The room-temperature ML-estimated isotropic shear modulus for VZr is approximately 28.3 GPa.